hexagonal La5Pb3Sb [P63/mcm] was studied in ML-r²SCAN, where its ħω_p equals 0.97 eV. orthorhombic AuCuIn2Sr2 [Ibam] was studied in ML-r²SCAN, where its ħω_p equals 3.86 eV. Within ML-r²SCAN, tetragonal Ga2LaRu2 [I4/mmm] is found to have a ħω_p of 3.71 eV. rhombohedral B4C4Nb2Ti3 [R-3m] was studied in ML-r²SCAN, where its ħω_p equals 4.33 eV. Cu2ZnAlTe4 [I-42m] was studied in ML-r2SCAN, from the Fermi surface, where its average unscreened plasma frequency equals 3.00 eV. Within ML-r²SCAN, tetragonal La5Pd2Sn [I4/mcm] is found to have a ħω_p of 2.03 eV. Within ML-r2SCAN, from the Fermi surface, rhombohedral Hf6Zn7 [R-3m] is found to have an average unscreened plasma frequency of 2.90 eV. Within ML-r2SCAN+rVV10, Ba4Se3 [R-3m] is found to have a ħω_p of 1.34 eV. trigonal Nb2Ni4Zr3 [P-3m1] was studied in ML-r²SCAN, where its ħω_p equals 2.75 eV. trigonal AsGaGeRu3 [P3m1] was studied in ML-r²SCAN, where its ħω_p equals 4.91 eV. orthorhombic Au5Ca2Zn5 [Pmmm] was studied in ML-r²SCAN, where its ħω_p equals 6.25 eV. Within ML-r²SCAN, TeCuSn [P63mc] is found to have a ħω_p of 4.27 eV.